ML estimates for possibly hypothetical materials (not first-principles results)

amorphous Sb45As29S26 / ML-r2SCAN+rVV10 (remark: a learned potential made the glass) / formation energy: 0.00 eV/atom
glassy La30.8Mg6.1Hf3.6O59.5 / ML-r2SCAN+rVV10 (remark: a learned potential made the glass) / formation energy: -3.57 eV/atom
melt-quenched amorphous WCo (atomic ratio W:Co = 72:28) / ML-DFT-r2SCAN (remark: a learned potential made the glass) / formation energy: 0.34 eV/atom
glassy Si29.1Al3.4B1.7O65.8 / ML-r2SCAN+rVV10 (remark: a learned potential made the glass) / formation energy: -2.96 eV/atom
amorphous P37Al37Co26 oxide / ML-r2SCAN+rVV10 (remark: a learned potential made the glass) / formation energy: -2.64 eV/atom
glassy InGaSe (atomic ratio In:Ga:Se = 9:7:84) / ML-r2SCAN+rVV10 (remark: a learned potential made the glass) / formation energy: -0.16 eV/atom
glassy Si17.1P12.3Al2.2O68.4 / ML-r2SCAN+rVV10 (remark: a learned potential made the glass) / formation energy: -2.70 eV/atom
glassy Y21Ba7.8Hf7Sr5.4O58.8 / ML-r2SCAN+rVV10 (remark: a learned potential made the glass) / formation energy: -3.59 eV/atom
glassy ZrBSe (atomic ratio Zr:B:Se = 27:28:45) / ML-DFT-r2SCAN (remark: a learned potential made the glass) / formation energy: -0.84 eV/atom
glassy In16.3Zn14.3Sn10.2O59.2 / ML-r2SCAN+rVV10 (remark: a learned potential made the glass) / formation energy: -1.71 eV/atom
amorphous P60Hf40 / ML-r2SCAN+rVV10 (remark: a learned potential made the glass) / formation energy: -1.01 eV/atom
glassy SiN:H (46 at.% Si, 35 at.% N and 19 at.% H, ρ = 2.274 g/cm³) / ML-r2SCAN+rVV10 (remark: a learned potential made the glass) / formation energy: -0.57 eV/atom